Properties predicted by machine learning for real and hypothetical materials:

At the ML-r2SCAN meta-GGA level, BaMnBi2PbSe7 (P-1) shows a θ_CW of -63 K.
According to ML-r2SCAN shifted to the HSE06 gap, Tl₂Sn(BrO₃)₆ (R3̄) has an Abbe number of 29.5.